{"formula": "Br3LiPb3S4Si", "sg": "P6_3", "case": "arsenic substitutional on sulfur", "xc": "an ML model of the study of a defect (r²SCAN, against HSE06's band edges, with one trapped carrier's self-interaction removed)", "remark": "further charges may be stable", "defect's formation energy in mid-gap, under the growth that favours it [eV]": 0.8}
{"formula": "Co12Nb2Si7", "sg": "P-6", "case": "(11-20) slab", "xc": "ML-r²SCAN", "surface energy [J/m²]": 2.5}
{"formula": "amorphous Si60Y28B12 oxynitride with 42% N", "xc": "ML-r²SCAN", "remark": "a learned potential made the glass", "static dielectric constant": 10}
{"formula": "cubic LiF (100)/orthorhombic As2O5 (100) interface", "xc": "ML-r²SCAN+rVV10 with HSE06 band edges", "valence offset (film less substrate) [eV]": -0.2}
{"formula": "N6W5", "sg": "P6_3/mcm", "case": "(11-23) slab", "xc": "ML-r²SCAN+rVV10", "surface energy [J/m²]": 3.2}
{"formula": "K14Pu7In7N2O46", "sg": "I4/m", "xc": "ML-r²SCAN+U", "formation energy [eV per atom]": -2.1}
{"formula": "cubic Si (110)/rhombohedral CuAlO2 (01-12) interface", "xc": "ML-r²SCAN+rVV10 with HSE06 band edges", "valence offset (film less substrate) [eV]": 1.4}
{"formula": "Rb12BiSi4VTe18", "sg": "Cm", "xc": "ML-r²SCAN+rVV10", "formation energy [eV per atom]": -0.8}
{"formula": "orthorhombic SrIn2O4 (100)/hexagonal WSe2 (0001) interface", "xc": "ML-r²SCAN+rVV10 with HSE06 band edges", "valence offset (film less substrate) [eV]": -1.2}
{"formula": "Ca2HKO4Pb", "sg": "C2", "xc": "ML-HSE06", "formation energy [eV per atom]": -1.9}
{"formula": "FO2V", "sg": "P2_12_12_1", "xc": "ML-r²SCAN+rVV10", "predicted band gap [eV]": 2.2}
{"formula": "β-Ga0.5Al1.5O3/β-AlGaO3 interface, coherently strained to (001)-oriented β-Al0.25Ga1.75O3", "xc": "an ML model of a dielectric-dependent hybrid + SOC", "remark": "this method failed a lab check", "electron barrier from the first layer into the second [eV]": -0.4}